## amorphous Si73Rh22Ti5 oxynitride with 24% N
an ML model of a learned potential results
dens.: 2.94 g cm⁻³

## film of Re<sub>3</sub>Ta on a-HfSiO<sub>4</sub>, interfacial oxygen 4.5 nm⁻²
ML-DFT (r2SCAN) results
remark: a learned potential made the glass; this method failed a lab check
metal gate effective work function: 4.65 eV

## AlN(10-10) [P6<sub>3</sub>mc]/CaPtO<sub>3</sub>(110) [Cmcm]
ML-r²SCAN+rVV10 with HSE06 band edges results
VBM of AlN relative to CaPtO<sub>3</sub>: -0.53 eV

## KSrLaBr<sub>6</sub> (space group No. 163)
ML-r²SCAN+rVV10 results
formation enthalpy: -2.23 eV/atom